Values estimated by a neural network for possibly hypothetical materials (not calculations)

crystal, space group, system, theory, remark, result
Ca3Si2P4, "P21/c, No. 14", "(10-1) face, from the bulk band edges", ML-r²SCAN, -, ionisation energy 4.3 eV
crystalline IrN on amorphous HfO2 with 4.5 O/nm² between them, -, -, ML-r²SCAN, a learned potential made the glass, unrelaxed work of separation 2.9 J m-2
Rh-Ag-In compound Rh2AgIn, "Fm-3m, No. 225", -, ML-PBEsol + SOC, -, room-temperature resistivity 9 μΩ cm
1L-SnS2 on a Zn(0001) electrode, -, -, ML-r2SCAN+rVV10 with HSE06 band edges, this method failed a lab check, barrier height ΦBn 0.2 eV
SrCaYAgHg2O6, P21/m, (10-1) surface, ML-r2SCAN+rVV10, -, ionisation energy 5.0 eV
La3In on a 3C-SiC(110) substrate, -, -, ML-r2SCAN with HSE06 band edges, this method failed a lab check, barrier height ΦBn 0.7 eV
Ho5BiTe4, Immm, "neutral Te vacancy, Te-rich", ML-r2SCAN+rVV10, -, energy of formation 3.7 eV
KPb2(SiO3)2F, "P63/mmc, No. 194", -, ML-r2SCAN+rVV10, -, compression modulus 61 GPa
rhombohedral InSe(0001) covered by Gd2BiO2(101), -, -, ML-r2SCAN+rVV10 with HSE06 band edges, this method failed a lab check; 4f levels left out, barrier height ΦBn 0.0 eV
strontium iron hydride Sr2FeH6, "Fm-3m, No. 225", (110) face, ML-r²SCAN, -, surface energy 0.8 J m-2
Nb4Fe2B4Ir5Ru5, "P4/mbm, No. 127", -, ML-r²SCAN, -, Drude plasma frequency 2.3 eV
calcium silver tin sulfide CaAg2SnS4, "I222, No. 23", -, ML-r²SCAN, -, electron band mass 0.3 mₑ
melt-quenched amorphous Si0.55Al0.16Y0.15B0.14O0.963N0.542, -, -, ML-r2SCAN+rVV10, a learned potential made the glass, Young modulus 121 GPa
Sc4Cu6Ag3As3S30, "Cm, No. 8", -, ML-r2SCAN+rVV10, -, ΔEf -0.6 eV per atom
ordered CuTa0.5Nb0.5O3, "R3, No. 146", vacant O site (Va_O), "an ML model of the study of a defect (r2SCAN, against HSE06's band edges)", further charges may be stable, "formation energy of the defect with the Fermi level at mid-gap, under growth conditions that favour it 2.9 eV"
Cd2SiAs4, "R-3, No. 148", -, ML-r²SCAN, -, static dielectric constant ε0 16